Machine-learning estimates, not calculations

Within ML-predicted r2SCAN+rVV10, a film of hexagonal Mg (0001) on monoclinic Sr₂Ru₃O₁₀ (100) is found to have an ideal work of separation of 3.9 J m-2.
Ag(001) on ZrO2(001) (baddeleyite structure) was studied in ML-predicted r2SCAN+rVV10 (remark: this method failed a lab check: a work of adhesion's change between two substrates), where its ideal work of separation equals 0.8 J m-2.